Crystal, Symmetry, System, Method, Remark, Result
Nb3Al2, I4/mmm, (107) surface, ML-DFT-r2SCAN, -, surface formation energy 2.15 J m-2
"glassy Ge–As–Te (11 at.% Ge, 14 at.% As and 75 at.% Te)", -, -, an ML model of a learned potential, -, volumetric mass density 5.44 g/cm³
"SrZrO₃/NaSbO₃, strained to CaHf₀.₂₅Ti₀.₇₅O₃ (001)", -, -, an ML model of a dielectric-dependent hybrid + SOC, this method failed a lab check, valence band offset ΔE_v (positive if lower in NaSbO₃) 0.57 eV
amorphous Zr42Ti41La17 oxide, -, -, ML-r²SCAN+rVV10, a learned potential made the glass, ΔE_f -3.57 eV atom⁻¹
IrSn₂ contact on InP(001), -, -, ML-r²SCAN with HSE06 band edges, this method failed a lab check, n-type SBH 0.42 eV
a-SiO₂ with a crystalline W₃Ti metal gate, -, -, ML-DFT-r2SCAN, a learned potential made the glass, unrelaxed W_sep 2.36 J m-2
CuAlSe₂(101) on PbZrO₃(001), -, -, ML-r²SCAN+rVV10 with HSE06 band edges, -, valence band offset ΔE_v (positive if lower in PbZrO₃) 1.86 eV
Ca₇ZnTe₈, "F4̄3m, No. 216", "tellurium vacancy (VTe), in the growth that favours it most", ML-r²SCAN+rVV10 with HSE06 band edges, further charges may be stable, defect formation energy at mid-gap 2.43 eV